Ba8Co7O21 (Cc) by ML-r2SCAN+rVV10 => mean electron mass 25.7 m_e
beta-tungsten, tin dissolved at low concentration by ML-DFT-r2SCAN => heat of solution from its element 1.64 eV
monoclinic Bi2MoO6 (P21) by ML-r2SCAN+rVV10 => shear modulus 39.2 GPa
orthorhombic Ba3La8Co17Pd3 (Cmcm) by ML-DFT-r2SCAN => energy of formation -0.11 eV/atom
amorphous Mg43Al34Ta23 oxide by ML-DFT-HSE06 (remark: a learned potential made the glass) => estimated gap with tail states 5.09 eV
monoclinic GaV3O9(100) (C2/c) by an ML model of the study of adsorption in HSE06+D4 (starting from r2SCAN's structures) => adsorption energy of NH3 by HSE06+D4 -1.57 eV
BeO (11-20) [P63mc]/RbO (001) [Immm] heterostructure, coincidence cell 4 by ML-r2SCAN+rVV10 with HSE06 band edges => valence offset (film less substrate) -5.99 eV
Mo2O5F2 (P1) by ML-r2SCAN+U => hole mass 3.4 m_e